Estimated by a model fitted to DFT

orthorhombic ZrPtGe(100)/cubic lead(100); ML-r²SCAN+rVV10; work of separation per unit area: 2.2 J/m2
tetragonal iron platinum (101)/rhombohedral Ba2NF(10-14); ML-r²SCAN+rVV10 (remark: this method failed a lab check: work of separation); work of separation per unit area: 1.02 J/m2
hexagonal zirconium(10-11)/orthorhombic platinum digermanide (010); ML-r²SCAN+rVV10; work of separation per unit area: 3.24 J/m2
cubic Sc4C3(110)/orthorhombic Gd3NbO7(100); ML-r²SCAN+rVV10; work of separation per unit area: 3.28 J/m2
orthorhombic Pd3Te2(110)/orthorhombic nickel monosilicide (001); ML-r²SCAN+rVV10; work of separation per unit area: 2.61 J/m2
trigonal tantalum hemicarbide (0001)/cubic gallium phosphide (100); ML-r²SCAN+rVV10 (remark: this method failed a lab check: work of separation); work of separation per unit area: 3.45 J/m2
P6/mmm TiB2(10-12) on Fm-3m VH2(110); ML-r²SCAN+rVV10; work of separation per unit area: 3.91 J/m2
tetragonal niobium tetratelluride (100)/tetragonal V3S(110); ML-r²SCAN+rVV10; work of separation per unit area: 1.4 J/m2
orthorhombic trinickel boride (001)/cubic argon(100); ML-r²SCAN+rVV10 (remark: this method failed a lab check: work of separation); work of separation per unit area: 0.2 J/m2
cubic lanthanum bismuthide (100)/hexagonal Mo2GaC(10-12); ML-r²SCAN+rVV10; work of separation per unit area: 1.86 J/m2
tetragonal copper dialuminide (110)/rhombohedral KLaTe2(01-12); ML-r²SCAN+rVV10 (remark: this method failed a lab check: work of separation); work of separation per unit area: 0.82 J/m2
Pm-3n W(100) on R-3m SrSn2As2(0001); ML-r²SCAN+rVV10; work of separation per unit area: 2.42 J/m2
monoclinic tantalum ditelluride (20-1)/cubic HfRu(100); ML-r²SCAN+rVV10; work of separation per unit area: 2.31 J/m2
cubic MgAg(100)/rhombohedral lanthanum aluminate (01-12); ML-r²SCAN+rVV10 (remark: this method failed a lab check: work of separation); work of separation per unit area: 1.25 J/m2
cubic Ti3InN(100)/hexagonal chromium aluminum carbide (0001); ML-r²SCAN+rVV10; work of separation per unit area: 4.45 J/m2
cubic dirhodium phosphide (111)/orthorhombic chromium tetraboride (100); ML-r²SCAN+rVV10; work of separation per unit area: 3.88 J/m2
hexagonal Ta2AlC(0001)/hexagonal cadmium(0001); ML-r²SCAN+rVV10; work of separation per unit area: 3.43 J/m2
cubic zinc gallate (110)/tetragonal AlInAs2(100) [zincblende (110)]; ML-r²SCAN+rVV10; work of separation per unit area: 1.71 J/m2
I4/mmm SrO2(001) on P41212 SiO2(001); ML-r²SCAN+rVV10; work of separation per unit area: 1.64 J/m2
Pnnm PtGe2(010) on P21/c Ca3WO6(001); ML-r²SCAN+rVV10 (remark: this method failed a lab check: work of separation); work of separation per unit area: 1.37 J/m2
hexagonal molybdenum ditelluride (0001)/trigonal lanthanum oxide (01-11); ML-r²SCAN+rVV10; work of separation per unit area: 0.36 J/m2
hexagonal gallium nitride (0001)A/orthorhombic copper selenophosphate (010); ML-r²SCAN+rVV10; work of separation per unit area: 0.94 J/m2
trigonal calcium metaantimonate (10-12)/tetragonal Ca4Sb2O(001); ML-r²SCAN+rVV10; work of separation per unit area: 1.37 J/m2
cubic Ni3Ge(111)/cubic TbHg(100); ML-r²SCAN+rVV10; work of separation per unit area: 3.23 J/m2
trigonal barium zincate (10-10)/trigonal neodymium oxide (01-11); ML-r²SCAN+rVV10; work of separation per unit area: 1.51 J/m2
monoclinic CuAl(11-2)/cubic terbium monotelluride (100); ML-r²SCAN+rVV10; work of separation per unit area: 1.26 J/m2
hexagonal niobium diboride (10-11)/cubic LaMg(100); ML-r²SCAN+rVV10; work of separation per unit area: 2.56 J/m2
Ti(0001) on VC(110) (rock salt structure); ML-r²SCAN+rVV10 (remark: this method has passed no lab check, and failed one on pairs that react); interface separation energy: 5.91 J/m2
hexagonal iron monostannide (20-21)/hexagonal Nb5N6(10-10); ML-r²SCAN+rVV10; work of separation per unit area: 2.53 J/m2
Pd(001) on Zr-ended SrZrO3(010) (orthorhombic perovskite structure); ML-r²SCAN+rVV10 (remark: this method failed a lab check: a work of adhesion's change between two substrates); interface separation energy: 1.46 J/m2
hexagonal tungsten carbide (10-11)/orthorhombic nickel diantimonide (010); ML-r²SCAN+rVV10; work of separation per unit area: 2.45 J/m2
tetragonal Ba4Sb2O(101)/orthorhombic iron diarsenide (010); ML-r²SCAN+rVV10; work of separation per unit area: 0.89 J/m2